Estimates, from a fitted model

For each compound: ML-estimated band gap [eV]; ML-estimated dielectric constant; ML-estimated volume per atom [Å³ per atom]; ML-estimated elastic modulus E [GPa]; ML-estimated bulk modulus K [GPa]
CdZn0.04In0.96GaS4 | 3.06, 9.2, 23.8, 53, 42.8
tetragonal V2TmInO8 (I4_1/amd) | 3.24, 11.5, 12.86, 129, 134
BCs0.08Li2.92N2 | 4.25, 15.2, 9.87, 92, 60
NaInS1.72Se0.28 | 2.84, 14.8, 21.6, 62, 44.6
Zn2Te9Hg7 | 0.15, 18.0, 32.4, 41.6, 43.3
Na0.97SmAg0.03S2 | 3.31, 13.7, 23.5, 71, 46.2
Sb0.02As1.98Se3 (P21/c) | 1.90, 12.3, 25.8, 32.9, 17.9
TiSe1.6S0.4 | 0.19, 77, 21.2, 58, 41.1
Co3Cl7 (Pna21) | 3.61, 5.2, 21.7, 29.1, 23.3
SrSc0.3Y0.7Si4N7 | 4.66, 13.9, 11.53, 275, 182
boron diselenide (BSe2) | 1.98, 6.0, 23.5, 22.2, 13.6
Hg2MgS3 | 2.01, 13.0, 24.1, 45.5, 54
TeS3 | 1.99, 11.7, 25.9, 25.5, 14.3
Pt0.98Si0.02F4 | 2.31, 4.51, 12.79, 43.9, 32.2
orthorhombic Tl2Se5 (P2_12_12_1) | 1.30, 29.2, 28.3, 22.3, 17.6
InYSr2Te5 | 1.42, 15.6, 33.6, 43.6, 33.0
Cs3Bi2Cl0.2Br8.8 | 2.60, 12.6, 38.5, 17.9, 12.4
K2HfO6Te | 3.74, 18.3, 13.04, 244, 151
hexagonal Tm0.08Mo0.92Se2 (P6_3/mmc) | 1.40, 14.2, 20.4, 79, 46.0
Li2Ba3C3O9F2 | 6.32, 8.6, 13.69, 66, 56
Sr3MgPt0.2Pd0.8O6 | 2.37, 11.2, 13.44, 166, 125
Te0.94Se0.06S3 | 1.93, 12.4, 26.2, 23.5, 14.4
Li2CdSn0.5Si0.5S4 | 3.16, 8.0, 21.4, 45.2, 43.9
Na6Si2S7 | 3.69, 8.2, 22.4, 32.9, 27.4
ErRbGeBr6 | 3.41, 9.9, 34.6, 15.5, 12.7
Cu1.42Zn0.58O | 1.96, 9.6, 12.49, 59, 102
AgVRb2O4 | 2.85, 8.0, 18.86, 30.7, 36.4
Sc2Ti0.2Mn0.8O5 | 2.56, 20.8, 11.16, 214, 181
LiAl0.89Co0.11O2 | 4.64, 8.1, 9.98, 153, 106
monoclinic GaCs3Te3 (P2_1/c) | 2.39, 7.6, 45.3, 16.8, 12.5
Ta0.4Hf0.5N0.5O1.6 | 2.50, 24.0, 11.57, 249, 204
Mn0.12Cu1.88O | 2.37, 8.2, 12.94, 36.5, 111